These calculated values have been blurred a little, so none is exact.

The approximate r²SCAN data give the unrelaxed W_sep for a-ZrO2 with a crystalline PtRh metal gate, with 7 O/nm² at the interface (remark: a learned potential made the glass) as 1.99 J m⁻².
System: a-HfO2 with a FeSi metal gate (remark: a learned potential made the glass); functional: approximate r²SCAN; unrelaxed W_sep: about 1.12 J m⁻².
Turning to a-Al2O3 with a BiSn metal gate (remark: a learned potential made the glass), the approximate r²SCAN unrelaxed W_sep amounts to 0.3 J m⁻².
Approximate r²SCAN+rVV10 puts the unrelaxed work of adhesion for the VTe2/1L-SnSe junction at about 0.38 J m⁻².
The approximate r²SCAN+rVV10 result for the unrelaxed work of adhesion of the Ga(010)/1L-SnO junction is 1.5 J m⁻².
The approximate r²SCAN number for the unrelaxed W_sep of a-ZrO2 with a crystalline AlTi metal gate, with 2 O/nm² at the interface (remark: a learned potential made the glass) is 3.01 J m⁻².
Evaluating the unrelaxed work of adhesion for the NiSi2(111)/1L-phosphorene junction (remark: the sheet didn't stay whole) with approximate r²SCAN+rVV10 gives about 0.50 J m⁻².
Checked the approximate r²SCAN unrelaxed W_sep for a-Al2O3 with a crystalline Zr3AlN4 metal gate (remark: a learned potential made the glass) and got 1.9 J m⁻².
Estimated unrelaxed W_sep for a-ZrO2 with a crystalline Ta metal gate, with 2 O/nm² at the interface (remark: a learned potential made the glass) (approximate r²SCAN): about 4.1 J m⁻².
The table lists the approximate r²SCAN unrelaxed W_sep for largely disordered HfPt on amorphous Al2O3 with 4.5 O/nm² between them (remark: a learned potential made the glass) as about 3.89 J m⁻².
The approximate r²SCAN result for the unrelaxed W_sep of a-Al2O3 with a PdSi metal gate (remark: a learned potential made the glass) is 1.0 J m⁻².
At the approximate r²SCAN level, the unrelaxed W_sep for a-Al2O3 with a crystalline HfMoC2 metal gate, with 4.5 O/nm² at the interface (remark: a learned potential made the glass) is 2.31 J m⁻².
With exchange and correlation described by approximate r²SCAN+rVV10, the unrelaxed work of adhesion for the Mo(110)/1L-MoS2 junction is about 1.9 J m⁻².
Using approximate r²SCAN, we find that the unrelaxed W_sep for a-SiO2 with a CrMn metal gate (remark: a learned potential made the glass) is about 2.00 J m⁻².
Checked the approximate r²SCAN+rVV10 unrelaxed work of adhesion for the Zn(0001)/1L-TiS3 junction and got about 0.66 J m⁻².
The approximate r²SCAN result for the unrelaxed W_sep of a-HfO2 with a crystalline NbN metal gate (remark: a learned potential made the glass) is about 2.1 J m⁻².
